Neural-network predictions for known or invented materials (not first-principles results)

Calculations on tetragonal Cd2Pd3 (P4/m) with ML-r²SCAN yield a bulk modulus of 137 GPa.

Calculations on Ho6Pt2Ga (Immm) with ML-r²SCAN yield a bulk modulus of 70 GPa.

Calculations on tetragonal Al5Y4Sr (P4/mmm) with ML-r²SCAN yield a bulk modulus of 56 GPa.

With ML-r²SCAN, we obtain for orthorhombic AuPt2Y3 (Cmmm) a bulk modulus of 111 GPa.

Calculations on monoclinic Sn2In4Al2Co (P2/m) with ML-r²SCAN yield a bulk modulus of 58 GPa.

Calculations on tetragonal Nb2ThCaO8 (I-4) with ML-r²SCAN yield a bulk modulus of 123 GPa.

With ML-r²SCAN, we obtain for Tl5Ga10P9Se3S6 (P-1) a bulk modulus of 42.0 GPa.

Calculations on orthorhombic Rh2Y9S7 (Immm) with ML-r2SCAN+rVV10 yield a bulk modulus of 90 GPa.

With ML-r2SCAN+rVV10, we obtain for tetragonal Cs3SiF7 (P4/mbm) a bulk modulus of 32.0 GPa.

With ML-r2SCAN+rVV10, we obtain for monoclinic C8H24Br3N4O4Pd (C2) a bulk modulus of 16.2 GPa.

With ML-r2SCAN+rVV10, we obtain for cubic InHfCu2 (Fm-3m) a bulk modulus of 143 GPa.

With ML-r2SCAN+U, we obtain for triclinic SrBaNiTa2O8 (P-1) a bulk modulus of 146 GPa.

With ML-r2SCAN+rVV10, we obtain for SrLa3As2 (P4/nmm) a bulk modulus of 44.0 GPa.

With ML-r²SCAN, we obtain for rhombohedral Sn2Pd4ScY (R-3m) a bulk modulus of 119 GPa.

With ML-r²SCAN, we obtain for trigonal Mg2Li4TeSeS2 (P321) a bulk modulus of 39.0 GPa.

With ML-r2SCAN+rVV10, we obtain for CrO (Fddd) a bulk modulus of 135 GPa.

With ML-r²SCAN, we obtain for monoclinic Rh13Mo2Mn4Mg (P2/m) a bulk modulus of 210 GPa.

With ML-r²SCAN, we obtain for monoclinic Cd2Se3O8 (C2/c) a bulk modulus of 35.8 GPa.

With ML-r2SCAN+rVV10, we obtain for rhombohedral W3Na2S4 (R-3) a bulk modulus of 62 GPa.

Calculations on cubic GaNiBa2 (F-43m) with ML-r²SCAN yield a bulk modulus of 20.0 GPa.

With ML-r²SCAN, we obtain for CaTiAl4 (I4) a bulk modulus of 76 GPa.

With ML-r²SCAN, we obtain for monoclinic AgY5 (C2/m) a bulk modulus of 44.6 GPa.

With ML-GGA-PBEsol, we obtain for monoclinic HfLa4C6 (Pm) a bulk modulus of 94 GPa.

Calculations on trigonal Ta18IrLi17O36 (P-3m1) with ML-r²SCAN yield a bulk modulus of 178 GPa.